- Cu₂Zn₃Y₃ (Cmcm, orthorhombic): ML-r²SCAN formation energy -0.32 eV per atom
- Pd₁₉Ag₄Zn₃LaCa₂ (P31m, trigonal): ML-r²SCAN formation energy -0.39 eV per atom
- TaGe2Zn9 (R-3m): ML-r²SCAN formation energy 0.04 eV per atom
- HfLi₂As₂ (P3̄m1, trigonal): ML-HSE formation energy -0.95 eV per atom
- Mg4BaO5 (R-3m): ML-HSE formation energy -2.54 eV per atom
- Ti₃Zr₃As (I4/mmm, tetragonal): ML-r²SCAN formation energy -0.35 eV per atom
- Ge₂ReO₃N (Immm, orthorhombic): ML-r²SCAN formation energy -0.93 eV per atom
- Zn₄LaCa (P6/mmm, hexagonal): ML-r²SCAN formation energy -0.37 eV per atom